Machine-learning estimates, not calculations

| formula | space group | case | functional | result |
|---|---|---|---|---|
| 4H-SiC | P63mc | As on Si's site next to Au on C's site | ML-estimated hybrid DFT (HSE06) | pair binding energy for (As_Si-Au_C)′′ formed from As_Si^• + Au_C′′′ (energy cost of separating the pair) 2.11 eV |
| HfO2 (hafnium oxide) | Pca21 | complex formed by W substituting for Hf and Re substituting for Hf (W_Hf–Re_Hf) | ML-hybrid DFT (HSE06) | pair binding energy for (Re_Hf-W_Hf)^•••• formed from Re_Hf^•• + W_Hf^•• (energy cost of separating the pair) -0.38 eV |
| wurtzite gallium nitride | - | complex formed by Cu in an interstitial position and F substituting for N (Cu_i–F_N) | ML-estimated hybrid DFT (HSE06) | pair binding energy for neutral defects (energy cost of separating the pair) 1.27 eV |
| silicon-I | - | complex formed by N in an interstitial position and Fe in an interstitial position (N_i–Fe_i) | ML-hybrid DFT (HSE06) | pair binding energy for (Fe_i-N_i)^× formed from Fe_i^× + N_i^× (energy cost of separating the pair) 1.46 eV |
| wurtzite zinc oxide | P63mc | complex formed by S substituting for O and Br substituting for O (S_O–Br_O) | ML-estimated hybrid DFT (HSE06) | pair binding energy for (Br_O-S_O)^• formed from Br_O^• + S_O^× (energy cost of separating the pair) -0.02 eV |
| wurtzite aluminum nitride | P63mc | complex formed by Mo substituting for Al and C substituting for N (Mo_Al–C_N) | ML-hybrid DFT (HSE06) | pair binding energy for neutral defects (energy cost of separating the pair) 3.17 eV |